Task: estimate the ML-r²SCAN+rVV10 result for Rb<sub>14</sub>Th<sub>7</sub>U<sub>7</sub>TeS<sub>42</sub> (P-1, No. 2).
Answer: atomic volume 29.6 Å3/atom

Q: What does ML-r²SCAN+rVV10 with HSE06 band edges give for Si<sub>Al</sub> in ordered CuAlTe<sub>1.5</sub>Se<sub>0.5</sub> (C2, No. 5) (remark: further charges may be stable)?
A: The E<sub>c</sub> − ε(+1/0) is 0.76 eV.

Q: What does ML-r2SCAN give for Zn<sub>2</sub>Au<sub>5</sub>Ag (I4/mmm, No. 139)?
A: The σ<sub>abs</sub>/V for a small spherical nanoparticle in water at λ = 400–700 nm is 25.1 μm²/μm³.

Q: What does ML-r2SCAN give for Li<sub>16</sub>V<sub>2</sub>SN<sub>8</sub> (R-3, No. 148)?
A: The θ<sub>D</sub> (from mean phonon frequency) is 810 K.

Q: What does ML-r²SCAN+rVV10 give for Cd<sub>3</sub>MnBi<sub>5</sub> (P6<sub>3</sub>/mcm, No. 193)?
A: The largest site-resolved magnetic moment is 4.2 μB.

Q: What does ML-r2SCAN give for Sr<sub>2</sub>Ir<sub>2</sub>Zn<sub>3</sub> (C2/m, No. 12)?
A: The light transmittance τ<sub>v</sub> of a 10 nm layer is 36.0 %.

Task: estimate the ML-r2SCAN result for ScMg<sub>2</sub>Al (Cmcm, No. 63).
Answer: spectral reflectance R(λ) at 550 nm 60.9 %

Q: What does ML-r²SCAN shifted to the HSE06 gap give for CaTa<sub>2</sub>Se<sub>6</sub> (Pm-3, No. 200)?
A: The absorption threshold for vertical transitions at α = 10 μm⁻¹ is 1.51 eV.

Task: estimate the ML-r2SCAN result for NiSi<sub>3</sub>P<sub>2</sub> (P1, No. 1).
Answer: avg. Im ε<sub>inter</sub> for λ from 800 to 2500 nm 7.0

Task: estimate the ML-r²SCAN+rVV10 result for Ba2CaNSn (P4/mmm).
Answer: lowest of the three principal unscreened plasma energies 2.12 eV

Task: estimate the ML-r2SCAN result for ordered SrPd<sub>2</sub>Sn<sub>0.5</sub>Ge<sub>1.5</sub> (P-4m2, No. 115).
Answer: σ<sub>abs</sub>/V for a small spherical nanoparticle in water at λ = 700–1350 nm 4.39 μm²/μm³

Task: estimate the ML-r²SCAN+rVV10 result for amorphous Sc51W49 oxide (remark: a learned potential made the glass).
Answer: average bond length d<sub>avg</sub> 1.988 Å

Task: estimate the ML-r2SCAN result for BaPtAgSi2 (P4/nmm).
Answer: Im ε<sub>inter</sub> at ħω = 2 eV 11.1

Task: estimate the ML-r²SCAN+rVV10 result for C<sub>2</sub>H<sub>10</sub>Cl<sub>2</sub>N<sub>2</sub> (Fmmm, No. 69).
Answer: energy offset between the first and second valence bands 0.013 eV

Task: estimate the ML-r2SCAN result for ZrAu3 (P4/mmm).
Answer: cohesion energy calculated with SO coupling 4.56 eV per atom

Q: What does ML-r2SCAN give for La<sub>3</sub>Rh<sub>2</sub>Mg<sub>2</sub>Sn<sub>2</sub>Si<sub>2</sub> (Immm, No. 71)?
A: The lowest-energy plasmon is 13.5 eV.